Estimated by a model fitted to DFT

At the estimated HSE06 level, a nitrogen-on-oxygen substitution next to a tin-on-hafnium substitution in HfO2 in Pca2_1, orthorhombic (remark: shallow levels aren't counted) shows a transition level above valence band (-1/-3) of 5.02 eV.